Estimates, from a fitted model

# ML-estimated Debye temperature [K]; ML-estimated bulk modulus K [gigapascals]; ML-estimated nanoindentation hardness [GPa]; ML-estimated melting point [K]; ML-estimated volume per atom [Å³]
CsCr0.14Zn1.86O4 = 252 47.2 3.64 1000 17.10
GePdS = 354 122 5.9 1200 17.22
Ca0.8Cu0.2IrSe3 [Pnma, No. 62] = 209 72 2.73 1300 22.0
SiW5C2 = 392 333 14.8 2600 12.42
Ba0.85Ir3.98Rh0.02As12 = 309 139 8.7 1700 19.01
Ag2MnSe2 [Ibam] = 174 53 0.80 1100 21.5
Ge0.5Ga0.5 [Cmce] = 302 62 3.36 490 20.7
Hg2Sm = 181 66 1.56 1400 24.1